Estimates, from a fitted model

Columns: ML-estimated elastic constant c12 [GPa]; ML-estimated Debye temperature θ_D [kelvin]; ML-estimated polycrystalline Young's modulus [GPa]; ML-estimated bulk modulus [GPa]
RbHg₃I₇ = 10 90 16 13
Yb₂HgS₄ = 43 210 61 72
Zr₀.₈₆₃₃Hf₀.₁₀₆₇Se₂ = 24 220 56 36
Cu0.9Ni0.1 = 110 350 150 150
Li5ZnCl7 = 20 320 40 29
Ir₀.₈₅Cr₀.₁₅O₂ (P4₂/mnm) = 250 450 250 290
Ti(WO4)2 = 74 340 90 79
V2PbSe = 51 220 90 90
Rb₆SiZn₂Mo₆O₂₅ = 29 270 43 32
Rh₀.₄Ni₀.₆ = 160 450 260 210
Zn₂Ge = 47 320 90 71
ScMn₀.₁Ni₀.₉B = 90 540 230 160
Rb₂Sc₂Zn₂CCl₈ = 17 220 34 25
AgIr₃ = 200 330 330 260
BaNi₂I₄Cl₂ = 17 140 24 20
Sn₃Sb₄ = 31 200 59 41
TiO₁.₉₇Au₀.₀₃ = 170 690 240 200
Sr2Dy2GeSO6 = 68 380 130 110
Li10CdN2Cl6 = 27 380 58 36
GdGa2Co3 = 76 380 180 130
LiCdF₃ = 48 360 75 69
DyVSe₄ = 22 210 53 51
PAg = 44 240 65 65
Mn₂.₄₃Fe₀.₄₇Zn₀.₀₃₆Ca₀.₀₈₄Al₁.₉₈Si₃O₁₂ = 110 720 230 180